Estimates from a network trained on simulations for possibly hypothetical materials

When Mg on Ac's site in LaAcN2 (Pmn21) is calculated with ML-DD-RSH-CAM (remark: further charges may be stable), the trap level E_t − E_v (0/-) is 0.26 eV.
When TiY3C4 (Pm-3m, cubic) is calculated with ML-DFT-r2SCAN, the electron-phonon resistivity at 300 K is 31.9 uOhm cm.
We ran ML-r2SCAN+rVV10 on the Ba2BiF2 (102) surface (I4/mmm, tetragonal) and found that its surface energy σ is 0.59 J m⁻².
We ran ML-DFT-HSE06 on non-crystalline GeSbTe (atomic ratio Ge:Sb:Te = 40:6:54) (remark: a learned potential made the glass) and found that its estimated bandgap without tail states is 1.20 eV.
When Au3PSe4 (P-3m1, trigonal) is calculated with ML-DFT-r2SCAN, the ε_∞ (r2SCAN) is 7.92.
We ran ML-DFT-r2SCAN on the B6MoO12 (211) surface (Pnnm, orthorhombic) and found that its valence band maximum below the vacuum level is 7.89 eV.
We ran ML-r2SCAN+rVV10 on CsMn2Se3 (Cmcm, orthorhombic) and found that its shear modulus is 10.5 GPa.
We ran ML-DFT-r2SCAN on the ErHf2Fe9 (11-20) surface (R-3m, rhombohedral) and found that its surface energy σ is 2.37 J m⁻².
We ran ML-DFT-r2SCAN on CaCu3In2 (Cmcm, orthorhombic) and found that its E_form is -0.19 eV/atom.
We ran ML-DFT-r2SCAN on LaI2 (Fm-3m, cubic) and found that its shear modulus is 11.1 GPa.
When Mg3Se2S (Pbca, orthorhombic) is calculated with ML-r2SCAN+rVV10, the valence-band hole effective mass is 1.59 mₑ.
We ran ML-r2SCAN with HSE06 band edges on Cr on Si(001), with segregated Y (remark: this method failed a lab check) and found that its electron injection barrier is 0.34 eV.